Rough figures, taken from calculations and perturbed at random.

Here the conduction-band edge of SnS2 above that of PtSSe for a vertical SnS2/PtSSe heterostructure of monolayers is given by approximate r2SCAN+rVV10 with HSE06 band edges as about -0.61 eV.
Method: approximate r2SCAN+rVV10 with HSE06 band edges; property: conduction-band edge of MoSe2 above that of MoS2; structure: MoSe2 on MoS2; value: about 0.6 eV.
For MoSSe on Mo0.25W0.75Te2, we find the approximate r2SCAN+rVV10 with HSE06 band edges conduction-band edge of MoSSe above that of Mo0.25W0.75Te2 to be -0.05 eV.
In this work, the conduction-band edge of GaTe above that of Mo0.75W0.25S2 for GaTe on Mo0.75W0.25S2 at the approximate r2SCAN+rVV10 with HSE06 band edges level is 0.6 eV.
The approximate r2SCAN+rVV10 with HSE06 band edges functional places the conduction-band edge of HfSeS above that of HfSSe for a vertical HfSeS/HfSSe heterostructure of monolayers at about 0.0 eV.
Checked the approximate r2SCAN+rVV10 with HSE06 band edges conduction-band edge of PtSTe above that of ZrSSe for a vertical PtSTe/ZrSSe heterostructure of monolayers (remark: unreliable, as it has next to no gap) and got about 1.30 eV.
[approximate r2SCAN+rVV10 with HSE06 band edges] The conduction-band edge of WTeS above that of WTeSe for a vertical WTeS/WTeSe heterostructure of monolayers is about -0.7 eV.
Approximate r2SCAN+rVV10 with HSE06 band edges predicts the conduction-band edge of SnS2 above that of BiI3 for a vertical SnS2/BiI3 heterostructure of monolayers to be about -0.4 eV.
For the conduction-band edge of InSe above that of HgI2 of InSe on HgI2, approximate r2SCAN+rVV10 with HSE06 band edges yields about 0.3 eV.
In this work, the conduction-band edge of GaSe above that of MoTeS for a vertical GaSe/MoTeS heterostructure of monolayers at the approximate r2SCAN+rVV10 with HSE06 band edges level is about 1.07 eV.
For a vertical PtSSe/PdS2 heterostructure of monolayers, approximate r2SCAN+rVV10 with HSE06 band edges gives the conduction-band edge of PtSSe above that of PdS2 as 0.1 eV.
Within the approximate r2SCAN+rVV10 with HSE06 band edges approximation, the conduction-band edge of MoTeSe above that of WSSe for a vertical MoTeSe/WSSe heterostructure of monolayers takes the value -0.84 eV.
For reference, the approximate r2SCAN+rVV10 with HSE06 band edges conduction-band edge of GeS above that of GaS for a vertical GeS/GaS heterostructure of monolayers is 0.5 eV.
